Neural-network predictions for real and hypothetical materials:

Within ML-HSE, AsRhSe2S2 (P63/m) is found to have a predicted band gap of 1.47 eV.
Within an ML model of an optimally tuned hybrid with spin-orbit coupling, GeTeS (R3m, No. 160) is found to have a predicted band gap of 0.45 eV.